Surrogate-model predictions

* Cu(100) [Fm-3m] on Tl(10-10) [P6_3/mmc]: surrogate r²SCAN+rVV10 work per unit area to separate the interface into two free surfaces 1.7 J/m2
* V(110) on B-ended TaB2(0001) (aluminium diboride structure): surrogate r²SCAN+rVV10 (remark: this method has passed no lab check, and failed one on pairs that react) reversible work per unit area to separate the interface into two free surfaces 5.7 J/m2
* Cr3C(010) [Pnma] on Ti2N(111) [P4_2/mnm]: surrogate r²SCAN+rVV10 work per unit area to separate the interface into two free surfaces 4.9 J/m2
* PbS(110) [Fm-3m] on ZnCl2(010) [Pna2_1]: surrogate r²SCAN+rVV10 work per unit area to separate the interface into two free surfaces 0.6 J/m2
* BaPbO3(121) [Imma] on LaYO3(100) [Pnma]: surrogate r²SCAN+rVV10 work per unit area to separate the interface into two free surfaces 2.1 J/m2
* P(010) [Cmce] on SrCaSi(100) [Pnma]: surrogate r²SCAN+rVV10 work per unit area to separate the interface into two free surfaces 1 J/m2
* AgMg(110) in contact with C(110) (diamond type): surrogate r²SCAN+rVV10 (remark: this method failed its lab check) reversible work per unit area to separate the interface into two free surfaces 2.3 J/m2
* BaHBr(001) [P4/nmm] on BPO4(100) [I-4]: surrogate r²SCAN+rVV10 work per unit area to separate the interface into two free surfaces 0.2 J/m2
* WTe2(001) [Pmn2_1] on TiGa3(101) [I4/mmm]: surrogate r²SCAN+rVV10 work per unit area to separate the interface into two free surfaces 0.8 J/m2
* SrMg2N2(10-11) [P-3m1] on BaGeF6(10-10) [R-3m]: surrogate r²SCAN+rVV10 work per unit area to separate the interface into two free surfaces 0.5 J/m2
* Te3SeO8(001) [P-1] on SrAu2O4(110) [I4_1/a]: surrogate r²SCAN+rVV10 work per unit area to separate the interface into two free surfaces 0.8 J/m2
* Ir(001) in contact with anti-anatase-structured Mo2N(101): surrogate r²SCAN+rVV10 (remark: this method has passed no lab check, and failed one on pairs that react) reversible work per unit area to separate the interface into two free surfaces 4.6 J/m2